Estimated by a model fitted to DFT

| Compound | Functional | Remark | Work of separation W$_{sep}$ [J/m^2] |
|---|---|---|---|
| YbSi$_2$(11$\bar{2}$0) [P6/mmm]/CaBr$_2$(100) [Pnnm] stack | ML-estimated r2SCAN+rVV10 | this method failed a lab check: work of separation | 0.51 |
| Cd(10$\bar{1}$0) [P6$_3$/mmc]/Ba$_3$Nb$_2$O$_8$(01$\bar{1}$2) [R$\bar{3}$m] stack | ML-estimated r2SCAN+rVV10 | this method failed a lab check: work of separation | 0.49 |
| RbF(100) [Fm$\bar{3}$m]/ZnSe(100) [F$\bar{4}$3m] stack | ML-estimated r2SCAN+rVV10 | - | 0.58 |
| Im-3m W(110) on Fm-3m Na2S(110) | ML-estimated r2SCAN+rVV10 | this method failed a lab check: work of separation | 1.22 |
| Hf$_2$Si(101) [I4/mcm]/PtSb(10$\bar{1}$0) [P6$_3$/mmc] stack | ML-estimated r2SCAN+rVV10 | - | 2.69 |
| Pcca BiGaO3(001) on Fm-3m KF(100) | ML-estimated r2SCAN+rVV10 | - | 0.5 |
| Pnnm RuSb2(010) on Pm-3m KZnF3(100) | ML-estimated r2SCAN+rVV10 | - | 0.46 |
| CoSi$_2$(110) [Fm$\bar{3}$m]/ErMg(111) [Pm$\bar{3}$m] stack | ML-estimated r2SCAN+rVV10 | - | 3.3 |
| Th(111) [Fm$\bar{3}$m]/LaMg$_2$(111) [Fd$\bar{3}$m] stack | ML-estimated r2SCAN+rVV10 | - | 2 |
| Sr$_2$Si(001) [Pnma]/BaCu$_4$S$_3$(010) [Cmcm] stack | ML-estimated r2SCAN+rVV10 | - | 1.01 |
| P-6m2 MoC(10-10) on Pbcn W2C(101) | ML-estimated r2SCAN+rVV10 | - | 5.25 |
| C2/m PaOBr3(10-1) on I-42d AgAlS2(110) | ML-estimated r2SCAN+rVV10 | - | 0.32 |
| Cu(100) [Fm$\bar{3}$m]/TaB(001) [Cmcm] stack | ML-estimated r2SCAN+rVV10 | - | 3.71 |
| PdCoO$_2$(01$\bar{1}$5) [R$\bar{3}$m]/Bi$_{12}$GeO$_{20}$(100) [I23] stack | ML-estimated r2SCAN+rVV10 | this method failed a lab check: work of separation | 1.52 |
| IrGe(001) [Pnma]/KLaO$_2$(10$\bar{1}$4) [R$\bar{3}$m] stack | ML-estimated r2SCAN+rVV10 | this method failed a lab check: work of separation | 1.22 |
| TaAs$_2$(10$\bar{1}$) [C2/m]/Ti(0001) [P6$_3$/mmc] stack | ML-estimated r2SCAN+rVV10 | - | 3.92 |
| R-3m Sb(0001) on Fm-3m InTe(100) | ML-estimated r2SCAN+rVV10 | - | 0.36 |
| PdAs$_2$(100) [Pa$\bar{3}$]/Co$_2$MnGa(100) [Fm$\bar{3}$m] stack | ML-estimated r2SCAN+rVV10 | - | 2.92 |
| V$_2$AlC(10$\bar{1}$0) [P6$_3$/mmc]/ZrSe$_2$(0001) [P$\bar{3}$m1] stack | ML-estimated r2SCAN+rVV10 | this method failed a lab check: work of separation | 0.7 |
| interface between Ni(111) and HfSiO$_4$(101) | ML-estimated r2SCAN+rVV10 | this method failed a lab check: a work of adhesion's change between two substrates | 1.46 |
| Sr(0001) [P6$_3$/mmc]/LuNbO$_4$(010) [C2/c] stack | ML-estimated r2SCAN+rVV10 | this method failed a lab check: work of separation | 0.93 |
| interface between Ni(001) and Hf-terminated HfB$_2$(0001) | ML-estimated r2SCAN+rVV10 | this method has passed no lab check, and failed one on pairs that react | 5.41 |
| NbSe$_3$(001) [P2$_1$/m]/HoN(100) [Fm$\bar{3}$m] stack | ML-estimated r2SCAN+rVV10 | this method failed a lab check: work of separation | 0.86 |
| TlCl(100) [Pm$\bar{3}$m]/Cu$_3$TaS$_4$(100) [P$\bar{4}$3m] stack | ML-estimated r2SCAN+rVV10 | - | 0.6 |